Learned estimates of DFT results:

ML-r²SCAN+rVV10 run on Na4CdSb2 in R-3m finished: mean electron effective mass = 0.233 electron masses
ML-r²SCAN run on LuRhO4 in P2_1/c finished: mean electron effective mass = 3.2 electron masses
ML-r²SCAN run on Zr2Ta3InGa2IrO18 in P1 finished: mean electron effective mass = 8.7 electron masses
ML-r²SCAN+rVV10 run on C11H11F5O3Te in P-1 finished: mean electron effective mass = 5.8 electron masses
ML-r²SCAN+rVV10 run on Ba2SrFeAs3 in Pnn2 finished: mean electron effective mass = 3.4 electron masses
ML-r²SCAN+rVV10 run on Cs2BaSiTe4 in Cm finished: mean electron effective mass = 0.70 electron masses
ML-HSE06 with spin-orbit coupling where it matters, over all directions run on CdIn2S4 in Fd-3m finished: mean electron effective mass = 0.189 electron masses
ML-r²SCAN run on TlBa2IrTa2O9 in P-3m1 finished: mean electron effective mass = 0.59 electron masses
ML-r²SCAN run on Sr3YB9O18 in P6_3/m finished: mean electron effective mass = 0.59 electron masses
ML-r²SCAN+rVV10 run on Na3AlSe3 in P21/c finished: mean electron effective mass = 0.262 electron masses
ML-r²SCAN+rVV10 run on HgBe2Te2Se in Cmc2_1 finished: mean electron effective mass = 0.33 electron masses
ML-r²SCAN run on NaLiReN3 in C2/m finished: mean electron effective mass = 1.38 electron masses
ML-HSE06 with spin-orbit coupling where it matters, over all directions run on MnMoO4 in Pnna finished: mean electron effective mass = 2.73 electron masses
ML-r²SCAN+rVV10 run on LiMg2AsI2 in Cmc2_1 finished: mean electron effective mass = 0.32 electron masses
ML-r²SCAN+rVV10 run on (H3O)CdCl2F in P-3m1 finished: mean electron effective mass = 0.45 electron masses
ML-r²SCAN+U+rVV10 run on InMoSnCl6 in P312 finished: mean electron effective mass = 1.49 electron masses
ML-r²SCAN run on ZnMoN2 in P6_3/mmc finished: mean electron effective mass = 0.56 electron masses
ML-r²SCAN run on MgZr15BeSnO34 in P1 finished: mean electron effective mass = 5.0 electron masses
ML-r²SCAN+rVV10 run on CaLiYSe3 in P21/m finished: mean electron effective mass = 0.48 electron masses
ML-r²SCAN run on Y2Mg2O5 in Pnnm finished: mean electron effective mass = 0.56 electron masses
ML-r²SCAN+rVV10 run on C17H16Cl2N2 in P-1 finished: mean electron effective mass = 6.5 electron masses
ML-r²SCAN run on Sr2BiGaO6 in I4/m finished: mean electron effective mass = 0.29 electron masses
ML-r²SCAN+rVV10 run on C10H13N5O4 in P2_1 finished: mean electron effective mass = 9.0 electron masses
ML-r²SCAN run on Cs3NaGa2H8 in R3m finished: mean electron effective mass = 0.80 electron masses
ML-r²SCAN run on KNaY2Mo4O16 in P-1 finished: mean electron effective mass = 10.9 electron masses
ML-r²SCAN run on Cu4PbP10 in R3m finished: mean electron effective mass = 0.252 electron masses
ML-r²SCAN+rVV10 run on CdZnInOF5 in P2_1/c finished: mean electron effective mass = 0.40 electron masses
ML-r²SCAN+U+rVV10 run on RbWCl6 in C2/c finished: mean electron effective mass = 4.0 electron masses
ML-r²SCAN+rVV10 run on Sn8H16CuN2O5 in Pmmn finished: mean electron effective mass = 1.93 electron masses
ML-r²SCAN run on K3La(BO3)2 in Cmcm finished: mean electron effective mass = 0.60 electron masses
ML-HSE06 with spin-orbit coupling where it matters run on Ge3SeS2 in P3m1 finished: mean electron effective mass = 0.275 electron masses
ML-r²SCAN run on HfRhSb in F-43m finished: mean electron effective mass = 0.90 electron masses